Neural-network predictions for real and hypothetical materials (not first-principles results).

We ran ML-r2SCAN+rVV10 on the GaOBr bilayer (remark: this method failed a lab check) and found that its work of adhesion is 0.215 J/m2.
We ran ML-r2SCAN+rVV10 on the InOBr bilayer (remark: this method failed a lab check) and found that its work of adhesion is 0.214 J/m2.
We ran ML-r2SCAN+rVV10 on bilayer VS2Cl2 (remark: this method failed a lab check) and found that its work of adhesion is 0.223 J/m2.
We ran ML-r2SCAN+rVV10 on the TiNBr bilayer (remark: this method failed a lab check) and found that its work of adhesion is 0.245 J/m2.
We ran ML-r2SCAN+rVV10 on the SnPHO$_3$ bilayer (remark: this method failed a lab check) and found that its work of adhesion is 0.320 J/m2.
When bilayer WO2 (group 160) is calculated with ML-r2SCAN+rVV10 (remark: this method failed a lab check), the work of adhesion is 0.432 J/m2.
When the FePdTe$_4$ bilayer is calculated with ML-r2SCAN+rVV10 (remark: this method failed a lab check), the work of adhesion is 0.530 J/m2.
When the PtSe bilayer is calculated with ML-r2SCAN+rVV10 (remark: this method failed a lab check), the work of adhesion is 0.582 J/m2.
We ran ML-r2SCAN+rVV10 on the MgAl$_2$Te$_4$ bilayer (remark: this method failed a lab check) and found that its work of adhesion is 0.226 J/m2.
When the MnAs$_2$Te$_4$ bilayer is calculated with ML-r2SCAN+rVV10 (remark: this method failed a lab check), the work of adhesion is 0.332 J/m2.
We ran ML-r2SCAN+rVV10 on bilayer TaGeSe3 (remark: this method failed a lab check) and found that its work of adhesion is 0.320 J/m2.
When bilayer Li2SO3 is calculated with ML-r2SCAN+rVV10 (remark: this method failed a lab check), the work of adhesion is 0.253 J/m2.